Estimated by a model fitted to DFT

| Compound | Case | Theory | Binding energy (positive if they attract) (Fermi level at the valence band's top) [eV] |
|---|---|---|---|
| c-elemental silicon | Cu–Co defect pair (Cu$_{i}$–Co$_{Si}$) | ML-HSE06 | 0.21 |